Rough figures, taken from calculations and perturbed at random.

With the approximate r2SCAN functional, the lowest energy found at a separation of 5.45 Å relative to the nearest-neighbor pair (charge state +1) for S_Si-In_Si in c-Si works out to 1.26 eV.
Evaluating the barrier height Φ_Bn for the Sb–Ga2AsSb(110) interface (remark: this method failed a lab check: a barrier's change between two contacts on one III–V crystal; this method failed a lab check: a barrier's change between two nitrides or other such compounds on Si or Ge) with approximate r2SCAN with HSE06 band edges gives about 0.03 eV.
We report the approximate HSE06 (+/0) defect level above the top of the valence band for Se_As-B_Ga in zinc blende GaAs (remark: at or just beyond a band edge in HSE06) as 1.8 eV.
[approximate HSE06] The pairing energy for neutral defects (> 0 is attractive) for V_Ge-Si_Ge in rutile GeO2 (remark: the host may rearrange around Si_Ge–v_Ge(0); Si_Ge–v_Ge can rearrange into a lower defect; v_Ge(0) can rearrange into a lower defect; the host may rearrange around v_Ge(0); v_Ge can rearrange into a lower defect) is -0.48 eV.
Estimated shift in band alignment of Al0.5Ga0.5As with respect to GaAs for antimony substituted for arsenic at the interface of Al0.5Ga0.5As grown on GaAs(001) (0.78×10¹⁴ cm⁻²) (approximate r2SCAN): 0.0 eV.
